Approximate values: calculated results with some random noise added.

For a CaFe2O4-type SrY2O4(001)/rhombohedral InSe(0001) junction, we find the approximate r²SCAN+rVV10 ideal work of separation to be about 0.97 J/m2.
Modelling P for Si in the film (site 2, with 2 Ti and 4 Si as neighbours) at a contact of amorphous Ti0.50Si0.50 on Si, sample 8 with approximate HSE06 (VASP, unrelaxed, k points: 4), one finds that the ΔSBH for electrons is about -0.24 eV.
Property: binding energy of the complex (positive if bound) for P(Si)• + V(N)′ -> (P(Si)-V(N))×; system: a complex of substitutional phosphorus on the silicon site and a nitrogen vacancy in beta-Si3N4 (remark: P_Si–v_N can rearrange into a lower defect); approximate PBE0 value: about 2.7 eV.
For the In0.4375Al0.4375Ga0.125As0.9375Sb0.0625/In0.3125Al0.1875Ga0.5As0.5Sb0.5 heterojunction, coherently strained to (001)-oriented InP, the approximate HSE06+SOC conduction band offset Ec(In0.3125Al0.1875Ga0.5As0.5Sb0.5) − Ec(In0.4375Al0.4375Ga0.125As0.9375Sb0.0625) is about 0.37 eV.
